Ca2SnO4 (101) [I4_1/acd] | ML-r²SCAN+U | surface formation energy 1.16 J m⁻²
Sr4Nb4Ga2O15 [R-3], (11-23) surface | ML-r2SCAN | surface formation energy 0.97 J m⁻²